Machine-learning estimates, not calculations

polar orthorhombic HfO$_{2}$ (Pca2$_{1}$), defect pair of a Cu dopant on a Hf site and a B dopant on a Hf site / estimated DFT-HSE06 (remark: shallow levels aren't counted) / transition level below conduction band (-4/-5): 0.3 eV